Estimates, from a fitted model

For each compound: ML-estimated thermal expansion coefficient [10⁻⁶/K]; ML-estimated volume per atom [Å³]
Ru0.03Rh0.97 = 8.5, 13.79
Cd0.91Sc0.09 = 25.3, 21.3
CrBiPO6 [P-31c] = 8.4, 12.49
Cs0.1Au0.9 = 17.5, 20.2
KZr2BO6 = 5.2, 12.89
CaGeN2 = 7.2, 13.22
FeH6Ni2 = 17.3, 5.93
SrGe0.97Si0.03O3 = 10.5, 11.69
Cu12Sb3PS16 = 10.7, 19.18
GdMg0.1V0.9O4 = 4.7, 13.68
Zn0.47Co0.53O = 11.4, 10.31
Na3Ta3TiSi2O15 = 6.8, 12.61
calcium magnesium diphosphate (CaMgP2O7) = 9.1, 11.61
NdInS3 = 12.9, 22.2
Nd4Pb3O12 = 9.6, 14.27
Cu0.08Ba1.01O2 = 20.0, 16.95
CsTiPO5 = 9.3, 14.70
Li4Dy3Zr2F21 = 15.7, 12.03
Mg3Al2Ge3O12 = 6.7, 9.87
Sr2LaNbO6 = 9.1, 14.84
Ca0.8Ba0.2H2O2 = 14.4, 11.21
Ca3CdNi2Ge3 = 15.8, 20.7
Zn2C = 11.7, 11.80
ZrZn2O4 [Fd-3m] = 8.8, 11.69